formula  symmetry  system  functional  remark  result
Li10In6Si5Pt9 (010)  C2  -  ML-DFT-PBEsol  -  E_surf 1.07 J/m2
ZnSe(001)–PdCoO2 interface  -  -  ML-DFT-r2SCAN  -  energy per unit interface area -1.21 J/m2
Ag2ZnGeSe4  I-4  interstitial H (H_i)  ML-DFT-HSE06  further charges may be stable  (1+/0) CTL above the VBM 1.23 eV
CaTi2O5  Pbam  (201) surface  an ML model of the study of adsorption in HSE06+D4 (starting from r2SCAN's structures)  -  HSE06-D4 Ead of H 0.03 eV
BaSn0.25Ti0.75O3/LaSc0.75Lu0.25O3 heterojunction on BaSn0.25Ti0.75O3(001)  -  -  an ML model of a dielectric-dependent hybrid with spin–orbit coupling  this method failed a lab check  hole barrier from BaSn0.25Ti0.75O3 into LaSc0.75Lu0.25O3 -0.29 eV
GaSb  P63mc  Zn on Ga's site  ML-r2SCAN+rVV10 with HSE06 band edges  further charges may be stable  (0/1−) CTL above the VBM 0.01 eV
Sc4AlRh2O11  Cm  -  ML-PBEsol+U  -  static dielectric constant 18.1
SrMnIn5  P4/mmm  -  ML-DFT-r2SCAN  -  compression modulus 43.9 GPa
amorphous Ba28Ti26Ta25N21 oxide  -  -  ML-DFT-r2SCAN  a learned potential made the glass  εs 17.3
CuAl2SiTe6  P3  -  ML-r2SCAN+rVV10  -  plasma energy ħω_p 1.76 eV
In0.6875Al0.125Ga0.1875As/Hg0.125Cd0.3125Mg0.5625Se heterojunction on In0.25Al0.75Sb(001)  -  -  ML-HSE06 with spin–orbit coupling  this method failed a lab check  hole barrier from In0.6875Al0.125Ga0.1875As into Hg0.125Cd0.3125Mg0.5625Se 1.04 eV
tin(II) telluride  Pnma  Li-for-Sn substitution (Li_Sn)  ML-DD-RSH-CAM  further charges may be stable  (0/1−) CTL above the VBM 0.00 eV
SrCu18Si4As  P4mm  -  ML-DFT-r2SCAN  -  shear modulus 50 GPa
BaAl2Cr2WO9  C222  -  ML-r2SCAN+U and HSE06  -  static dielectric constant 12.9
Mn2FeC (210)  Pnma  -  ML-RPBE  -  DFT-RPBE adsorption energy E_ads of N -1.03 eV
Ca0.5Pb0.5Zr0.25Ti0.75O3/SrHfO3 heterojunction on Ba0.5Sr0.5TiO3(001)  -  -  an ML model of a dielectric-dependent hybrid with spin–orbit coupling  this method failed a lab check  hole barrier from Ca0.5Pb0.5Zr0.25Ti0.75O3 into SrHfO3 1.73 eV